Estimates for ideal, clean interfaces

| formula | functional | remark | ideal work of separation [J m-2] |
|---|---|---|---|
| film of Pd (111) on Ni2B (101) (CuAl2 structure) | ML-predicted r2SCAN+rVV10 | this method has passed no lab check, and failed one on pairs that react | 4.15 |
| Pm-3m MgAu(110) on Immm Nb3B4(001) | ML-predicted r2SCAN+rVV10 | - | 2.87 |